Machine-learning estimates, not calculations

* Be(0001) in contact with Al-terminated V2AlC(0001) (211 MAX structure): ML-r2SCAN+rVV10 (remark: this method has passed no lab check, and failed one on pairs that react) reversible work per unit area to separate the interface into two free surfaces 2.58 J m⁻²
* I4_1/amd YSi2(103)/I4_1md NbAs(103) stack: ML-r2SCAN+rVV10 work per unit area to separate the interface into two free surfaces 1.52 J m⁻²
* Fm-3m CdF2(110)/Fm-3m NaCl(110) stack: ML-r2SCAN+rVV10 work per unit area to separate the interface into two free surfaces 1.03 J m⁻²
* Pm-3m YPt3(110)/Pm-3m Ti3AlC(100) stack: ML-r2SCAN+rVV10 work per unit area to separate the interface into two free surfaces 5.09 J m⁻²
* Pnma Pt3Ge2(101)/Im-3m V(110) stack: ML-r2SCAN+rVV10 work per unit area to separate the interface into two free surfaces 4.3 J m⁻²
* Fm-3m Rh2P(111)/P6/mmm YSi2(11-20) stack: ML-r2SCAN+rVV10 work per unit area to separate the interface into two free surfaces 2.95 J m⁻²
* R-3m NiBr2(0001)/Fm-3m NdN(100) stack: ML-r2SCAN+rVV10 work per unit area to separate the interface into two free surfaces 0.56 J m⁻²
* P63/mmc Co(0001) on I4/mmm Li2CN2(100): ML-r2SCAN+rVV10 (remark: this method failed a lab check: work of separation) work per unit area to separate the interface into two free surfaces 0.62 J m⁻²